Estimates for ideal, clean interfaces

surrogate r²SCAN+rVV10 run on MgBr2(0001) (P-3m1) with a LaInO3(110) (Pnma) overlayer finished: work of separation (WoS) = 0.27 J m⁻²
surrogate r²SCAN+rVV10 run on YAg(100) (Pm-3m) with a NiGe(001) (Pnma) overlayer finished: work of separation (WoS) = 3.23 J m⁻²
surrogate r²SCAN+rVV10 run on Ir(111) on a Sc2Si2O7(110) (thortveitite type) substrate (remark: this method failed a lab check: a work of adhesion's change between two substrates) finished: interfacial cleavage energy = 0.96 J m⁻²
surrogate r²SCAN+rVV10 run on Nb4N5(100) (I4/m) with a Zr2Si(001) (I4/mcm) overlayer finished: work of separation (WoS) = 3.66 J m⁻²
surrogate r²SCAN+rVV10 run on Se(10-10) (P3_121) with a CaCd2P2(10-11) (P-3m1) overlayer finished: work of separation (WoS) = 0.51 J m⁻²
surrogate r²SCAN+rVV10 run on TiAlN2(001) (P4/mmm) [rock salt (100)] with a MoO2(100) (P4_2/mnm) overlayer finished: work of separation (WoS) = 2.22 J m⁻²
surrogate r²SCAN+rVV10 run on Rh2P(111) (Fm-3m) with a Pt(111) (Fm-3m) overlayer finished: work of separation (WoS) = 3.19 J m⁻²
surrogate r²SCAN+rVV10 run on Ge3N4(10-10) (P31c) with a CoSn(20-21) (P6/mmm) overlayer (remark: this method failed a lab check: work of separation) finished: work of separation (WoS) = 2.09 J m⁻²
surrogate r²SCAN+rVV10 run on P6/mmm TaB2(10-11) on P6/mmm HfB2(0001) finished: work of separation (WoS) = 5.01 J m⁻²
surrogate r²SCAN+rVV10 run on HoTe(100) (Fm-3m) with a Nb3Al2C(100) (P4_132) overlayer finished: work of separation (WoS) = 1.88 J m⁻²
surrogate r²SCAN+rVV10 run on Sr3Ti2O7(001) (I4/mmm) with a HfSe3(001) (P2_1/m) overlayer finished: work of separation (WoS) = 0.39 J m⁻²
surrogate r²SCAN+rVV10 run on Nb4AlC3(0001) (P6_3/mmc) with a Bi3Se4(0001) (R-3m) overlayer finished: work of separation (WoS) = 3.05 J m⁻²
surrogate r²SCAN+rVV10 run on PrBr3(11-20) (P6_3/m) with a ZrN(100) (Fm-3m) overlayer (remark: this method failed a lab check: work of separation) finished: work of separation (WoS) = 0.58 J m⁻²
surrogate r²SCAN+rVV10 run on Fe(110) on a KMgF3(110) (cubic perovskite type) substrate (remark: this method failed a lab check: a work of adhesion's change between two substrates) finished: interfacial cleavage energy = 0.7 J m⁻²
surrogate r²SCAN+rVV10 run on SnF4(001) (I4/mmm) with a Nb2B3(010) (Cmcm) overlayer (remark: this method failed a lab check: work of separation) finished: work of separation (WoS) = 2.66 J m⁻²
surrogate r²SCAN+rVV10 run on Fm-3m CoSi2(110) on Pm-3m TbHg(110) finished: work of separation (WoS) = 3 J m⁻²
surrogate r²SCAN+rVV10 run on Ta3B2(110) (P4/mbm) with a CoSi2(111) (Fm-3m) overlayer finished: work of separation (WoS) = 4.18 J m⁻²
surrogate r²SCAN+rVV10 run on ScCl3(0001) (R-3) with an Er(10-10) (P6_3/mmc) overlayer (remark: this method failed a lab check: work of separation) finished: work of separation (WoS) = 0.73 J m⁻²
surrogate r²SCAN+rVV10 run on CaCd2P2(0001) (P-3m1) with a Cs2TeBr6(111) (Fm-3m) overlayer finished: work of separation (WoS) = 0.42 J m⁻²
surrogate r²SCAN+rVV10 run on Pm-3m NdZn(100) on I-42d MgSiAs2(001) (remark: this method failed a lab check: work of separation) finished: work of separation (WoS) = 2.37 J m⁻²
surrogate r²SCAN+rVV10 run on Pt2B(10-10) (P6_3/mmc) with a Mo2C(101) (Pbcn) overlayer finished: work of separation (WoS) = 4.08 J m⁻²
surrogate r²SCAN+rVV10 run on LaYO3(001) (Pnma) with a Sn(110) (I4_1/amd) overlayer (remark: this method failed a lab check: work of separation) finished: work of separation (WoS) = 1.03 J m⁻²
surrogate r²SCAN+rVV10 run on Pd7Se4(110) (P2_12_12) with a Tm(0001) (P6_3/mmc) overlayer finished: work of separation (WoS) = 3.9 J m⁻²
surrogate r²SCAN+rVV10 run on TiC(100) (Fm-3m) with an Os(10-10) (P6_3/mmc) overlayer finished: work of separation (WoS) = 3.9 J m⁻²